According to ML-r2SCAN, amorphous Co70Ta30 (remark: a learned potential made the glass; the modulus is about 15% above a fully relaxed glass's) has a Young's modulus of 171 GPa.
At the ML-r²SCAN+rVV10 level, Ge0.23Te0.15Se0.62 glass (remark: a learned potential made the glass) shows a Young's modulus of 14 GPa.
According to ML-r²SCAN+rVV10, Si0.56Lu0.21Ti0.14Zr0.09O1.9 glass (remark: a learned potential made the glass) has a Young's modulus of 82 GPa.
According to ML-r²SCAN+rVV10, Ti0.55Ca0.45O1.55 glass (remark: a learned potential made the glass) has a Young's modulus of 93 GPa.
According to ML-r2SCAN, W0.74Ta0.26 glass (remark: a learned potential made the glass; the modulus is about 15% above a fully relaxed glass's) has a Young's modulus of 207 GPa.
At the ML-r²SCAN+rVV10 level, amorphous As21Ge28Si13Te38 (remark: a learned potential made the glass) shows a Young's modulus of 30 GPa.
At the ML-r²SCAN+rVV10 level, Si0.56Al0.17Zn0.14Ti0.13O1.78 glass (remark: a learned potential made the glass) shows a Young's modulus of 74 GPa.
According to ML-r²SCAN+rVV10, aluminum zirconium oxide glass (Al0.93Zr0.07O1.535) (remark: a learned potential made the glass) has a Young's modulus of 161 GPa.
According to ML-r2SCAN, Fe0.85Ta0.07B0.08 glass (remark: a learned potential made the glass; the modulus is about 15% above a fully relaxed glass's) has a Young's modulus of 152 GPa.
According to ML-r²SCAN+rVV10, Sb0.18Te0.41Se0.41 glass (remark: a learned potential made the glass) has a Young's modulus of 19 GPa.
According to ML-r²SCAN+rVV10, Nb0.7Si0.3O2.35 glass (remark: a learned potential made the glass) has a Young's modulus of 60 GPa.
At the ML-r²SCAN+rVV10 level, amorphous Bi84Ca16 oxynitride with 48% N (remark: a learned potential made the glass) shows a Young's modulus of 43 GPa.
At the ML-r²SCAN+rVV10 level, Hf0.1Ge0.35Se0.55 glass (remark: a learned potential made the glass) shows a Young's modulus of 29 GPa.
According to ML-r2SCAN, amorphous Ni56S30B14 (remark: a learned potential made the glass; the modulus is about 15% above a fully relaxed glass's) has a Young's modulus of 91 GPa.
According to ML-r²SCAN+rVV10, amorphous Ge13Se87 (remark: a learned potential made the glass) has a Young's modulus of 12 GPa.
According to ML-r²SCAN+rVV10, amorphous Sn84Si10Zn6 oxide (remark: a learned potential made the glass) has a Young's modulus of 118 GPa.
According to ML-r²SCAN+rVV10, In0.09Ge0.09Te0.45S0.37 glass (remark: a learned potential made the glass) has a Young's modulus of 22 GPa.
At the ML-r²SCAN+rVV10 level, Al0.41Ti0.23Si0.2B0.16O1.72 glass (remark: a learned potential made the glass) shows a Young's modulus of 96 GPa.
According to ML-r²SCAN+rVV10, Ta0.8Hf0.11Sc0.09O2.35 glass (remark: a learned potential made the glass) has a Young's modulus of 99 GPa.
According to ML-r²SCAN+rVV10, Al0.57Sr0.37P0.06O1.38 glass (remark: a learned potential made the glass) has a Young's modulus of 79 GPa.
According to ML-r²SCAN+rVV10, Ta0.44Ti0.32Zr0.24O2.22 glass (remark: a learned potential made the glass) has a Young's modulus of 108 GPa.
At the ML-r²SCAN+rVV10 level, Nb0.56Ta0.44O2.5 glass (remark: a learned potential made the glass) shows a Young's modulus of 74 GPa.
According to ML-r²SCAN+rVV10, Al0.49Si0.34P0.17O1.84 glass (remark: a learned potential made the glass) has a Young's modulus of 82 GPa.
At the ML-r²SCAN+rVV10 level, Sb0.6Se0.18S0.22 glass (remark: a learned potential made the glass) shows a Young's modulus of 25 GPa.